A fitted model's guesses for possibly hypothetical materials.

[ML-r2SCAN+rVV10 with HSE06 band edges] SrTiO3 (110) [Pm-3m] contacted by TiAl3 (001) [I4/mmm] (remark: this method failed a lab check): n-type Schottky barrier = 0.09 eV
[ML-r2SCAN+rVV10 with HSE06 band edges] Nb2O5 (100) [C2/c] contacted by Nb2Se (001) [C2/m] (remark: this method failed a lab check): n-type Schottky barrier = 0.25 eV
[ML-r2SCAN+rVV10 with HSE06 band edges] In5Cl9 (11-20) [R-3c] contacted by MoP (10-10) [P-6m2] (remark: this method failed a lab check): n-type Schottky barrier = 1.64 eV
[ML-r2SCAN+rVV10 with HSE06 band edges] Pnma HfSi(001) on I-42d MgGeP2(110) (remark: this method failed a lab check): n-type Schottky barrier = 0.91 eV
[ML-r2SCAN+rVV10 with HSE06 band edges] KNbO3 (100) [Amm2] contacted by W2C (010) [Pbcn], coincidence cell 2 (remark: this method failed a lab check): n-type Schottky barrier = -0.07 eV
[ML-r2SCAN+rVV10 with HSE06 band edges] Cu2HgSiS4 (010) [Pmn2_1] contacted by MoC (10-10) [P-6m2], coincidence cell 2 (remark: this method failed a lab check): n-type Schottky barrier = 0.58 eV
[ML-r2SCAN+rVV10 with HSE06 band edges] Ag2ZnSiS4 (010) [Pc] contacted by Ru4Si3 (010) [Pnma] (remark: this method failed a lab check): n-type Schottky barrier = 1.34 eV
[ML-r2SCAN+rVV10 with HSE06 band edges] P-3m1 NiTe2(0001) on Pnna SnWO4(010) (remark: this method failed a lab check): n-type Schottky barrier = 0.61 eV
[ML-r2SCAN+rVV10 with HSE06 band edges] AlSb (110) [F-43m] contacted by Y2C (0001) [R-3m] (remark: this method failed a lab check): n-type Schottky barrier = 0.82 eV
[ML-r2SCAN+rVV10 with HSE06 band edges] InF3 (11-20) [R-3c] contacted by Nb (100) [Im-3m] (remark: this method failed a lab check): n-type Schottky barrier = 0.28 eV
[ML-r2SCAN+rVV10 with HSE06 band edges] CaO2 (001) [I4/mmm] contacted by Cu (110) [Fm-3m] (remark: this method failed a lab check): n-type Schottky barrier = 3.57 eV
[ML-r2SCAN+rVV10 with HSE06 band edges] CaGeN2 (100) [I-42d] contacted by C (0001) [P6_3/mmc] (remark: this method failed a lab check): n-type Schottky barrier = 2.69 eV